Properties predicted by machine learning

| Formula | Space group | Functional | Remark | Result |
|---|---|---|---|---|
| bilayer CdCl2 | - | ML-r²SCAN+rVV10 | this method failed a lab check | work of separation 0.181 J m-2 |
| hexagonal Al4LaPd6 | P-6m2 | ML-r2SCAN meta-GGA | - | room-temperature resistivity 26.4 micro-ohm cm |
| Ba2Fe10Hg3S20 | Cc | ML-r²SCAN and HSE06 | - | high-frequency dielectric constant ε∞ 6.94 |
| GaSb/CdSeTe (Te fraction 0.0625) heterostructure on a (001) GaSb substrate | - | ML-HSE06 with spin–orbit coupling | this method failed a lab check | valence band offset Ev(GaSb) − Ev(CdSe0.9375Te0.0625) 1.31 eV |